| Compound | Functional | Unrelaxed work of adhesion [J m⁻²] |
|---|---|---|
| ML PtTe$_{2}$/ZrSiTe | ML-r²SCAN+rVV10 | 0.29 |
| ML WS$_{2}$/TiS$_{2}$ | ML-r²SCAN+rVV10 | 0.28 |
| monolayer SnSe2 on Ru(11-20) | ML-r²SCAN+rVV10 | 6.39 |
| ML WSSe (S side down)/Sn(100) | ML-r²SCAN+rVV10 | 0.39 |